Within ML-r2SCAN+SOC, C$_{20}$H$_{20}$I$_{2}$Rh$_{2}$O$_{4}$ (P$\bar{1}$, No. 2) is found to have a CB spin splitting of 0.0 meV.

Cr$_{2}$RhIr$_{5}$ (Amm2, No. 38) was studied in ML-r²SCAN, where its DOS(E$_{F}$) equals 0.77 per eV per atom.

The neutral $\mathrm{v_{Se}}$ defect in V$_{4}$SiSb$_{8}$Se$_{13}$ (R$\bar{3}$m, No. 166) (Se-rich limit) was studied in ML-r2SCAN+rVV10, where its total magnetic moment change ΔM equals 0.01 Bohr magnetons.

Tm2GaGe (P21/m) was studied in ML-r²SCAN, where its maximum ρλ over the transport axes equals 53 ×10⁻¹⁶ Ω m².

Within ML-r²SCAN, ScPd$_{4}$ZnW$_{2}$ (R$\bar{3}$m, No. 166) is found to have a density of electronic states at ε$_{F}$ of 0.681 per eV per atom.

Within ML-r2SCAN+rVV10 with HSE06 band edges, P-4m2 HgCdTe2(100) [zincblende (110)] on Fd-3m C(100) is found to have a ΔE$_{c}$ (HgCdTe$_{2}$ relative to C) of -4.26 eV.

Within ML-r²SCAN, Mg$_{2}$CdGa$_{2}$ (P4/mbm, No. 127) is found to have an ε$_{2}$^inter(1 eV) of 43.4.

Within ML-r²SCAN, HfNi$_{3}$Al$_{2}$ (P4/mmm, No. 123) is found to have a lowest plasmon energy of 17.7 eV.